tetragonal Sr₂Mg₂SbAsO [I4mm] | ML-r2SCAN+rVV10 and r2SCAN | highest thickness-shear piezoelectric coupling K²: 0.8 %
monoclinic Pr₃Si₂O₇Cl₃ [P2₁] | ML-r2SCAN meta-GGA | highest thickness-shear piezoelectric coupling K²: 2.3 %
CaTb2Lu4TiO14 [R3] | ML-r2SCAN meta-GGA | highest thickness-shear piezoelectric coupling K²: 2.4 %
orthorhombic InSnSiN₃ [Pna2₁] | ML-r2SCAN meta-GGA | highest thickness-shear piezoelectric coupling K²: 4.4 %